# Estimates from a network trained on simulations for real and hypothetical materials (not simulated directly)

We ran an ML model of the study of adsorption in HSE06+D4 (starting from r2SCAN's structures) on the (010) surface of Co34Zn12N11 (space group Cmmm) and found that its NH3 adsorption energy (HSE06+D4) is -1.06 eV.

We ran ML-r2SCAN on the crystalline Mo3Hf–amorphous ZrO2 interface (remark: a learned potential made the glass; this method failed a lab check) and found that its gate electrode EWF is 3.77 eV.

When a-WO3-HfO2-TiO2-Bi2O3 (molar ratio 62.6:23.6:11.3:2.6) is calculated with ML-r2SCAN with HSE06's shift (remark: a learned potential made the glass; this method failed a lab check), the estimated E_Tauc is 4.10 eV.

We ran ML-r2SCAN on Na2Sn2S5 (space group Cmcm) (at 300 K) and found that its lattice contribution to thermal conductivity in the isotopically pure limit is 0.99 W/m-K.

When rhombohedral Bi2Se3 (0001) deposited on cubic YN (100) is calculated with ML-r2SCAN+rVV10 with HSE06 band edges, the valence-band offset (Bi2Se3 minus YN) is -0.84 eV.

When C12H9Cl2IN2Zn (space group P-1) is calculated with ML-r2SCAN+rVV10, the electron effective mass is 6.6 mₑ.

We ran ML-r2SCAN on the (101) facet of ThAu2Si2 (space group I4/mmm) and found that its surface energy is 1.16 J/m^2.

When a dilute Ge solute in Pd (space group Fm-3m) is calculated with ML-r2SCAN, the dissolution energy from the elemental solute is -1.45 eV.

We ran ML-r2SCAN+rVV10 with HSE06 band edges on a tetragonal CoPt (101)/rock-salt LiF (100) Schottky contact (remark: this method failed a lab check) and found that its n-type Schottky barrier is 5.58 eV.

When the (21-31) facet of AlAu3Ga3 (space group R-3) is calculated with ML-r2SCAN, the E_vac − EF is 4.44 eV.

When the CaHfO3/BaZrxSn1−xO3 (x = 0.75) interface grown on CaSnO3(001) is calculated with an ML model of a dielectric-dependent hybrid + SOC (remark: this method failed a lab check), the conduction-band offset (BaZr0.75Sn0.25O3 minus CaHfO3) is -1.06 eV.

When NaTaO3/PbSn0.5Ti0.5O3 on LaAl0.75Sc0.25O3(001) is calculated with an ML model of a dielectric-dependent hybrid + SOC (remark: this method failed a lab check), the valence-band offset (NaTaO3 minus PbSn0.5Ti0.5O3) is -1.33 eV.